Surrogate-model predictions

1. NiGe(001) on a TiAl3(101) substrate: ML-r2SCAN+rVV10 work of separation 3.27 J/m²
2. P63/mmc AlTi4N3(0001) on P63/mmc Mo2GaC(0001): ML-r2SCAN+rVV10 work of separation 6.2 J/m²
3. Pm-3m YbHg(100) on P63/mmc YCuO2(10-10): ML-r2SCAN+rVV10 (remark: this method failed a lab check: work of separation) work of separation 1.67 J/m²
4. Pnma Co2Si(101) on Pmmn RuB2(100): ML-r2SCAN+rVV10 work of separation 4.6 J/m²
5. tetragonal PbTiO3(210) on an InS(010) substrate: ML-r2SCAN+rVV10 work of separation 1.12 J/m²
6. IrGe(001) on a HgIn(10-14) substrate: ML-r2SCAN+rVV10 work of separation 1.88 J/m²
7. P4/mmm NbRu(111) on P42/mnm GeO2(101): ML-r2SCAN+rVV10 (remark: this method failed a lab check: work of separation) work of separation 3.2 J/m²
8. Ni(111) on a CaZnF4(112) substrate: ML-r2SCAN+rVV10 (remark: this method failed a lab check: work of separation) work of separation 0.93 J/m²
9. Pm-3m YMg(100) on Fd-3m HfW2(111): ML-r2SCAN+rVV10 work of separation 3.38 J/m²
10. P42/mnm CoGa3(111) on Fm-3m BaF2(111): ML-r2SCAN+rVV10 (remark: this method failed a lab check: work of separation) work of separation 0.49 J/m²
11. Amm2 BaTiO3(100) on P4/nmm LaOF(100): ML-r2SCAN+rVV10 work of separation 2.06 J/m²
12. Y(0001) on ScPO4(100) (zircon structure): ML-r2SCAN+rVV10 (remark: this method failed a lab check: a work of adhesion's change between two substrates) work of separation 1.44 J/m²
13. F-43m AlP(100) on I-4 Cu2ZnGeTe4(001): ML-r2SCAN+rVV10 work of separation 1.33 J/m²
14. Zr3O(0001) on a RbAu(110) substrate: ML-r2SCAN+rVV10 (remark: this method failed a lab check: work of separation) work of separation 1.77 J/m²
15. SrHg(110) on a Pt3Si(11-1) substrate: ML-r2SCAN+rVV10 work of separation 2.55 J/m²
16. Fm-3m ScSe(100) on P-4m2 AlGaAs2(001) [zincblende (100)]: ML-r2SCAN+rVV10 (remark: this method failed a lab check: work of separation) work of separation 1.17 J/m²
17. Fm-3m AcH2(111) on Fddd Sc2S3(001): ML-r2SCAN+rVV10 (remark: this method failed a lab check: work of separation) work of separation 1.15 J/m²
18. Pm-3m FeNi3(110) on I4/m Nb5Se4(100): ML-r2SCAN+rVV10 work of separation 2.44 J/m²
19. F-43m SiC(110) on Pnma YScO3(100): ML-r2SCAN+rVV10 work of separation 2.66 J/m²
20. Zr3Al3C5(0001) on a DyH2(111) substrate: ML-r2SCAN+rVV10 work of separation 1.76 J/m²
21. P4/mbm Nb3B2(100) on Cmcm BaPdS2(110): ML-r2SCAN+rVV10 (remark: this method failed a lab check: work of separation) work of separation 2.37 J/m²
22. WSe2(0001) on a Bi2O3(010) substrate: ML-r2SCAN+rVV10 work of separation 0.24 J/m²
23. Pm-3m TiIr3(100) on Fd-3m HfW2(100): ML-r2SCAN+rVV10 work of separation 6.3 J/m²
24. Pb(111) on TiO2(101) (rutile structure): ML-r2SCAN+rVV10 (remark: this method failed a lab check: a work of adhesion's change between two substrates) work of separation 0.47 J/m²